Task: estimate the ML-r2SCAN meta-GGA result for Zr3Fe3IrPd in P-1.
Answer: current spin polarisation P 19 %

Q: What does ML-r2SCAN meta-GGA give for MgCu5In4 in P2/m?
A: The current spin polarisation P is 22 %.

Task: estimate the ML-r2SCAN meta-GGA result for Fe15PtOs4 in P4/mmm.
Answer: current spin polarisation P 33 %

Q: What does ML-r2SCAN meta-GGA give for NaEuTe2 in R-3m?
A: The current spin polarisation P is 80 %.

Task: estimate the ML-r2SCAN meta-GGA result for Cu3Pd12Si in P4/mmm.
Answer: current spin polarisation P 5 %

Q: What does ML-r2SCAN meta-GGA give for MoFeAlPd in I-4m2?
A: The current spin polarisation P is 6 %.

Q: What does ML-r2SCAN meta-GGA give for Ti2Mn3Ge in P63/mmc?
A: The current spin polarisation P is 12 %.

Task: estimate the ML-r2SCAN meta-GGA result for Cu2IrPt3 in Cmmm.
Answer: current spin polarisation P 6 %